Values estimated by a neural network for real and hypothetical materials:

We ran ML-r2SCAN+rVV10 on Ba5Ti2As6 [Pbam] and found that its Tr(κL)/3 of the isotopically pure material at 300 K (BTE, r2SCAN functional) is 1.79 W m⁻¹ K⁻¹.

When monolayer ZrS2 on Sn(100) is calculated with ML-r2SCAN+rVV10, the unrelaxed work of separation W_sep is 0.47 J/m2.

When Ga8SnSb7 [P4/mmm] is calculated with ML-r2SCAN+rVV10, the K0 is 56 GPa.

When the (0 0 1) facet of Sr2Hf3Ge3C2 [Pnma] is calculated with ML-r2SCAN+rVV10, the surface energy σ is 0.87 J/m2.

We ran ML-DFT-HSE06 on Y2Si2O5 [Cmmm] and found that its estimated bandgap is 0.72 eV.

We ran ML-DD-RSH-CAM on Mg on Al's site in In3AlP4 [Pnna] (remark: further charges may be stable) and found that its (-1/0) CTL above the VBM is 0.06 eV.

When amorphous Ge40Sb15Se45 is calculated with ML-r2SCAN+rVV10 (remark: a learned potential made the glass), the energy of formation is -0.08 eV/atom.

We ran ML-DFT-r2SCAN on the (001) surface of PtAgAu6 [P4/mmm] and found that its work function φ is 4.96 eV.